{"compound": "BaS (barium sulfide)", "space_group": "Fm-3m, cubic", "system": "(111) surface plane", "method": "ML-r2SCAN+rVV10", "surface energy per unit area [J/m^2]": 1.0}